Surrogate-model predictions

Crystal & Symmetry & Case & Functional & Remark & Result \\
\hline
monoclinic HfO$_2$ & P2$_1$/c & F–Cu defect pair ($\mathrm{F_{O}}$–$\mathrm{Cu_{i}}$) & estimated HSE06 & shallow levels aren't counted & trap level E$_t$ − E$_v$ (+3/+2) 2.07 eV \\
alpha-Al2O3 & R-3c & interstitial Fe next to interstitial N & ML-predicted HSE06 & - & association energy (($\mathrm{Fe_{i}}$–$\mathrm{N_{i}}$) (q = +2) formed from $\mathrm{Fe_{i}}$ (q = +2) + $\mathrm{N_{i}}$ (q = 0), energy released on pairing) 1.22 eV \\
SiC & P6$_3$mc & K–vacancy pair moving on the C sublattice, 4H, q = -1 & ML-predicted r2SCAN & - & migration barrier 4.29 eV \\